| Formula | Space group | Functional | n∞ |
|---|---|---|---|
| GaMg₂AgTe₄ | I4̄2m | ML-r²SCAN+rVV10 shifted to the HSE06 gap | 2.6 |